formula, symmetry, theory, estimated band gap [eV]
AgSc2Se, P63/mmc, ML-r2SCAN meta-GGA, 0.00